Machine-learning estimates, not calculations

We ran surrogate DFT-HSE06 on Al on Si's site next to As on C's site in 4H-SiC [P63mc] and found that its binding energy (positive = bound) for (Al_{Si}-As_{C})[0] from Al_{Si}[-] + As_{C}[+] is 0.53 eV. When the Si_{Ga}–Cu_{i} pair in CuAu-type In0.5Ga0.5As (an ordered alloy) is calculated with ML-DFT-HSE06, the binding energy (positive = bound) for (Si_{Ga}-Cu_{i})[2+] from Si_{Ga}[+] + Cu_{i}[+] is -0.29 eV. We ran surrogate DFT-HSE06 on La on Ga's site next to Mn on Ga's site in wurtzite GaN [P63mc] and found that its binding energy (positive = bound) for neutral defects is 0.38 eV. When Ga migration by the interstitial mechanism in Y3Al5O12 [Ia-3d] (garnet, charge -1) is calculated with ML-DFT-r2SCAN, the migration barrier is 0.63 eV. When the Cu_{W}–V_{S} pair in 2H-tungsten disulphide is calculated with ML-DFT-HSE06, the binding energy (positive = bound) for (Cu_{W}-V_{S})[2-] from Cu_{W}[2-] + V_{S}[0] is 1.05 eV. When the C_{N}–Na_{Al} pair in wurtzite aluminum nitride is calculated with ML-estimated DFT-HSE06 (remark: shallow levels aren't counted), the (2+/4+) CTL above the VBM is 0.89 eV. We ran estimated DFT-HSE06 on W on Al's site next to interstitial Fe in alpha-Al2O3 [R-3c] and found that its binding energy (positive = bound) for E_F at the CBM is 1.54 eV. We ran ML-predicted DFT-HSE06 on the Li_{Ga}–P_{O} pair in β-gallia [C2/m] (remark: shallow levels aren't counted) and found that its (2-/-) CTL below the CBM is 0.66 eV. When F on O's site next to Ni on Hf's site in HfO2 [Pca21] is calculated with ML-predicted DFT-HSE06 (remark: shallow levels aren't counted), the (5-/4-) CTL above the VBM is 5.99 eV. We ran ML-predicted DFT-HSE06 on the Y_{Zr}–Na_{i} pair in monoclinic zirconium oxide and found that its binding energy (positive = bound) for (Y_{Zr}-Na_{i})[+] from Y_{Zr}[0] + Na_{i}[+] is 0.17 eV. When the C_{i}–Fe_{i} pair in rutile titania [P42/mnm] is calculated with ML-DFT-HSE06, the binding energy (positive = bound) for (C_{i}-Fe_{i})[5+] from C_{i}[4+] + Fe_{i}[+] is 0.01 eV. When the C_{i}–Li_{i} pair in diamond cubic silicon [Fd-3m] is calculated with ML-predicted DFT-HSE06, the binding energy (positive = bound) for neutral defects is 1.34 eV.